Hf2CrAl3 in R-3m, rhombohedral; ML-DFT (r2SCAN); unscreened plasma frequency: 2.42 eV
Sc5MgAg4 in P4/mmm; ML-DFT (r2SCAN); unscreened plasma frequency: 4.25 eV